Neural-network predictions:

ML-r2SCAN predicts that BaSrMgWO6 (#216) has a modulus of rigidity (G) of 85 GPa.